Machine-learning estimates, not calculations

At the ML-r2SCAN+rVV10 level, the rhombohedral gallium fluoride (01-12)/hexagonal gallium nitride (10-10) interface shows a work of separation of 1.13 J/m².

According to ML-r2SCAN+rVV10, the orthorhombic V6Si5 (110)/tetragonal Hf5Te4 (110) interface has a work of separation of 1.67 J/m².

At the ML-r2SCAN+rVV10 level, the monoclinic Pd7Se2 (001)/rhombohedral bismuth (0001) interface shows a work of separation of 1.28 J/m².

According to ML-r2SCAN+rVV10, the tetragonal Ir3Si (001)/monoclinic niobium triselenide (001) interface has a work of separation of 2.04 J/m².

According to ML-r2SCAN+rVV10, Pnma Co2Si(100) on I4/mcm Ta5Si3(110) has a work of separation of 5.44 J/m².

According to ML-r2SCAN+rVV10, the hexagonal hafnium (0001)/rosiaite-type lead metaantimonate (11-20) interface (remark: this method failed a lab check: work of separation) has a work of separation of 5.31 J/m².

According to ML-r2SCAN+rVV10, the cubic iridium (100)/perovskite praseodymium scandate (001) interface (remark: this method failed a lab check: work of separation) has a work of separation of 2.25 J/m².

According to ML-r2SCAN+rVV10, the trigonal nickel ditelluride (0001)/tetragonal VNi3 (001) interface has a work of separation of 2.55 J/m².

According to ML-r2SCAN+rVV10, the 4H silicon carbide (10-10)/zircon-type yttrium orthovanadate (110) interface has a work of separation of 2.22 J/m².

At the ML-r2SCAN+rVV10 level, Fm-3m Rh(110) on C2/m TaSb2(001) shows a work of separation of 4.93 J/m².

At the ML-r2SCAN+rVV10 level, the cubic cobalt aluminide (110)/hexagonal niobium nitride (10-11) interface shows a work of separation of 3.69 J/m².

According to ML-r2SCAN+rVV10, the orthorhombic ruthenium diboride (001)/δ-NbN (100) interface has a work of separation of 2.66 J/m².

At the ML-r2SCAN+rVV10 level, the interface between lanthanum (001) and Hf-terminated hafnium diboride (0001) (remark: this method has passed no lab check, and failed one on pairs that react) shows a work of separation of 2.6 J/m².

At the ML-r2SCAN+rVV10 level, the interface between barium (110) and lanthanum scandate (010) (remark: this method failed a lab check: a work of adhesion's change between two substrates) shows a work of separation of 1.27 J/m².

According to ML-r2SCAN+rVV10, the cubic Ta3Al2C (110)/rhombohedral trinickel diselenide (01-12) interface has a work of separation of 3.3 J/m².

According to ML-r2SCAN+rVV10, the body-centered tetragonal indium (001)/hexagonal zirconium diboride (10-11) interface has a work of separation of 1.87 J/m².